Q: What does ML-DFT (r2SCAN) give for a neutral zirconium monovacancy in GaNiZr in #189 (Zr-rich chemical potentials)?
A: The E_form is 3.79 eV.

Q: What does ML-HSE06 with spin–orbit coupling give for the interface of MgS0.4375Te0.5625 with In0.25Ga0.75As0.3125Sb0.6875, coherently strained to (001)-oriented In0.75Al0.25As (remark: this method failed a lab check)?
A: The valence band offset of MgS0.4375Te0.5625 with respect to In0.25Ga0.75As0.3125Sb0.6875 is -1.48 eV.

Q: What does ML-hybrid DFT (HSE06) give for a chlorine dopant on an oxygen site in dinickel orthosilicate (Ni2SiO4) in #122 (remark: further charges may be stable)?
A: The (+1/0) thermodynamic transition level above the valence band edge is 3.47 eV.

Task: estimate the ML-r2SCAN+rVV10 result for ordered Sr0.75Ca0.25S in #114.
Answer: effective mass of holes 1.02 m_e

Q: What does ML-r2SCAN+rVV10 give for ordered Ba0.6Sr0.4GeAs2 in #122 (remark: without LO-TO splitting)?
A: The maximum zone-center phonon frequency (no LO-TO splitting) is 291 1/cm.

Q: What does ML-r2SCAN+rVV10 give for RbIO3 (11-20)/4H SiC (11-20) (remark: this method failed a lab check)?
A: The work of separation W_sep is 1.74 J/m^2.

Q: What does ML-DFT (r2SCAN) give for the Ba_Mg + Mg_Ba antisite pair in MgBaGe in #129 (charge: 0)?
A: The site-exchange energy for two neighboring atoms is 2.87 eV.

Q: What does ML-r2SCAN+rVV10 give for WC (10-11)/LiTl (110), fit 3 (remark: this method failed a lab check)?
A: The work of separation W_sep is 2.20 J/m^2.